These notes report only estimates from a machine-learned model of what the named methods would give, not calculations or measurements. Some random noise has been added.

Estimated pair binding energy (neutral charge states, negative if unbound) for a defect pair in SiGe, ordered as zinc blende (the real alloy is random) with S at an interstitial site next to the B_i defect (ML-predicted HSE06): 2.05 eV.
For an interface holding O at 10.1 atoms per nm² between In(101) and NbSi2(0001) (C40 structure) (remark: not checked against measurements), ML-predicted r2SCAN gives the work of adhesion (energy per area to part the interface into relaxed surfaces, leaving the impurity where the energy is lower) as 0.2 J/m².
Evaluating the work of separation (relaxed, with the impurity staying on whichever surface gives the lower energy) for Ru(0001) deposited over 1.3e15 O atoms per square centimetre on tetragonal zirconia-type HfO2(001) (remark: this method failed a lab check: a work of adhesion's change between two substrates) with ML-predicted r2SCAN+rVV10 gives 0.3 J/m2.
Within the ML-predicted r2SCAN+rVV10 approximation, the work of separation (relaxed, with the impurity staying on whichever surface gives the lower energy) for an overlayer of Cu(001) on NbC(110) (rock salt structure) with Si at a coverage of 0.17 ML at the buried interface (remark: this method has passed no lab check, and failed one on pairs that react) takes the value about 3.0 J/m².
The ML-predicted HSE06 result for the total binding energy (energy released on assembling the neutral cluster from isolated neutral defects) of a cluster of three C and one Be substituted next to a vacancy in germanium is 1.0 eV.
Modelling a complex of an adsorbed Na atom and the Mg_Te substitutional defect at nearest-neighbour separation in monolayer MoTe2 with ML-predicted HSE06, one finds that the pair binding energy (neutral charge states, negative if unbound) is 0.9 eV.
In this work, the relaxed separation work for Ir(001) deposited over 2.8e14 atoms/cm² of B on Nb2C(01-11) (anti-CdI2 structure) (remark: this method has passed no lab check, and failed one on pairs that react) at the ML-predicted r2SCAN+rVV10 level is 5.0 J/m².
Turning to the H_Te substitutional defect as a nearest neighbour of Cu at an interstitial site in CdTe (F-43m), the ML-predicted HSE06 neutral binding energy (referenced to the two isolated neutral defects, positive if pairing is favoured) amounts to about 0.86 eV.
Here the best-site segregation energy (interface minus semiconductor interior) for Ir2Si on Ge(111) with a single Nb interstitial at the interface (remark: an idealized interface) is given by ML-predicted r2SCAN as -3.1 eV.
